IrGe2O6 (space group P-3) by ML-DFT (r2SCAN) → low-frequency dielectric constant 15.1